Cd2MgTe3 (Cc), at 300 K | ML-r2SCAN+rVV10 | median free path (heat carriers) 157 nm
K3 S4 Ta1 (Pnma) | ML-r2SCAN+rVV10 | predicted band gap with spin-orbit coupling 3.09 eV
As1 Co2 Sc1 (Fm-3m) | ML-DFT (r2SCAN) | lead of parallel spins over the best other order 88 meV per magnetic atom
Fe1 Na1 O7 Se2 (P2) | ML-r2SCAN+U | largest spin moment within a sphere 4.00 μB